| crystal | space group | system | method | remark | result |
|---|---|---|---|---|---|
| Al<sub>8</sub>GaIn<sub>3</sub>P<sub>12</sub> | R3 | - | ML-r2SCAN meta-GGA | - | bulk modulus B<sub>0</sub> 84 GPa |
| BaYBiSe3 | Cmcm | - | an ML model of an optimally tuned hybrid with spin-orbit coupling | - | predicted VBM–CBM gap 0.84 eV |
| Rb<sub>4</sub>Th<sub>2</sub>P<sub>6</sub>Se<sub>18</sub> | P-1 | Ti<sub>Se</sub> defect, at the chemical potential limit most favorable to the defect | ML-r2SCAN+rVV10 with HSE06 band edges | further charges may be stable | ΔH<sub>f</sub> (E<sub>F</sub> = E<sub>VBM</sub> + E<sub>g</sub>/2) 3.35 eV |
| PaRb<sub>2</sub>SbO<sub>6</sub> | Fm-3m | neutral V<sub>O</sub> defect, O-rich conditions | ML-r2SCAN meta-GGA | - | energy of formation 4.20 eV |
| GeSO<sub>4</sub> | Cmcm | - | ML-r2SCAN+U | - | shear modulus 22.9 GPa |
| Ba<sub>2</sub>GeMoO<sub>6</sub> (331) surface | Fm-3m | from the bulk band edges | ML-r2SCAN+U | - | VBM depth below vacuum 4.26 eV |
| UNi<sub>2</sub>K<sub>2</sub>S<sub>4</sub> | C2/m | - | ML-r2SCAN meta-GGA | - | ω<sub>p</sub> 1.11 eV |
| interface of In<sub>x</sub>Ga<sub>1−x</sub>P (x = 0.4375) with Ge, (001) orientation, at the in-plane lattice constant of Si<sub>0.5</sub>Ge<sub>0.5</sub> | - | - | ML-HSE06 + spin-orbit coupling | this method failed a lab check | conduction band offset E<sub>c</sub>(Ge) − E<sub>c</sub>(In<sub>0.4375</sub>Ga<sub>0.5625</sub>P) -0.12 eV |
| TlSnS<sub>2</sub>O<sub>8</sub> | R-3 | - | ML-r2SCAN meta-GGA | - | electron band mass 5.8 m_0 |
| amorphous B55Si45 oxide | - | - | ML-r2SCAN meta-GGA | a learned potential made the glass | low-frequency dielectric constant 3.64 |
| AlZnAtAu<sub>3</sub> (111) surface | Cmmm | - | ML-r2SCAN+rVV10 | - | surface formation energy 0.58 J/m² |
| Ti8C3N2 | R-3m | - | ML-HSE06 hybrid DFT | - | predicted VBM–CBM gap 0.00 eV |